Machine-learning estimates, not calculations

* tungsten carbide (10-10)/potassium lanthanum sulfide (10-14) interface: surrogate r²SCAN+rVV10 (remark: this method failed a lab check: work of separation) work of separation 0.9 J/m²
* titanium hydride (101)/NbRu (110) interface: surrogate r²SCAN+rVV10 work of separation 3.4 J/m²
* AuSn (10-10)/CZTS (100) interface: surrogate r²SCAN+rVV10 (remark: this method failed a lab check: work of separation) work of separation 1 J/m²
* I4/mcm V5Si3(100) on I4/mmm WSi2(001): surrogate r²SCAN+rVV10 work of separation 5 J/m²
* Pnnm NiSb2(110) on P4/nmm AgLaOS(102): surrogate r²SCAN+rVV10 (remark: this method failed a lab check: work of separation) work of separation 1.1 J/m²
* Pm-3m HoHg(110) on Pmc21 AlInN2(100) [wurtzite (11-20)]: surrogate r²SCAN+rVV10 (remark: this method failed a lab check: work of separation) work of separation 2.4 J/m²
* sodium iodide (110)/SiGe (110) interface: surrogate r²SCAN+rVV10 work of separation 0.4 J/m²
* P-3m1 BaMg2Sb2(10-11) on I4/mmm Ca4Bi2O(001): surrogate r²SCAN+rVV10 work of separation 0.8 J/m²
* R-3m KNdS2(0001) on R-3m RbYS2(0001): surrogate r²SCAN+rVV10 work of separation 1.2 J/m²
* yttrium phosphide (100)/magnesium germanium arsenide (001) interface: surrogate r²SCAN+rVV10 (remark: this method failed a lab check: work of separation) work of separation 1.3 J/m²
* Cu3Al (021)/silica (101) [P41212] interface: surrogate r²SCAN+rVV10 (remark: this method failed a lab check: work of separation) work of separation 2.1 J/m²
* Pm-3m ThRh3(100) on Fm-3m Co2MnGe(110): surrogate r²SCAN+rVV10 work of separation 4.4 J/m²
* interface between cadmium (0001) and cobalt monosilicide (001): surrogate r²SCAN+rVV10 (remark: this method has passed no lab check, and failed one on pairs that react) work of separation 1.7 J/m²
* LaZn5 (10-10)/InGaN2 (100) [wurtzite (11-20)] interface: surrogate r²SCAN+rVV10 (remark: this method failed a lab check: work of separation) work of separation 2.4 J/m²
* interface between CuZn (110) and Pd-terminated PdCoO2 (0001): surrogate r²SCAN+rVV10 (remark: this method has passed no lab check, and failed one on pairs that react) work of separation 4.3 J/m²
* Zr5Ge3 (10-10)/AlInN2 (010) [wurtzite (10-10)] interface: surrogate r²SCAN+rVV10 (remark: this method failed a lab check: work of separation) work of separation 3.1 J/m²
* interface between Pt3Sn (111) and Ti-terminated titanium tin carbide (0001): surrogate r²SCAN+rVV10 (remark: this method has passed no lab check, and failed one on pairs that react) work of separation 4.9 J/m²
* antimony trisulfide (101)/silicon carbide (110) [F-43m] interface: surrogate r²SCAN+rVV10 work of separation 0.9 J/m²
* cobalt aluminide (110)/BaPd (010) interface: surrogate r²SCAN+rVV10 work of separation 1.5 J/m²
* interface between Al3Sc (111) and YB-terminated yttrium diboride (11−21): surrogate r²SCAN+rVV10 (remark: this method has passed no lab check, and failed one on pairs that react) work of separation 2.5 J/m²
* Pm-3m SrTl(111) on Pnma TiB(101): surrogate r²SCAN+rVV10 work of separation 2.2 J/m²
* FeNi3 (111)/tantalum diboride (10-11) interface: surrogate r²SCAN+rVV10 work of separation 4.3 J/m²
* P4/mbm Mo3B2(110) on I4/mmm Ba2ZnN2(001): surrogate r²SCAN+rVV10 (remark: this method failed a lab check: work of separation) work of separation 1.8 J/m²
* interface between gold (001) and Zr-terminated zirconium diboride (0001): surrogate r²SCAN+rVV10 (remark: this method has passed no lab check, and failed one on pairs that react) work of separation 4.3 J/m²